# A fitted model's guesses for possibly hypothetical materials

ML-DFT-r2SCAN run on LaB6 on top of β-Ga2O3(-201) finished: interface energy = -1.67 J/m2
ML-DFT-r2SCAN run on MnSi on top of Cd2SeTe(001) finished: interface energy = 2.06 J/m2
ML-DFT-r2SCAN run on NiSb on top of GaN(10-10) finished: interface energy = 1.71 J/m2
ML-DFT-r2SCAN run on Mo3Ga on AlN(000-1) finished: interface energy = 2.67 J/m2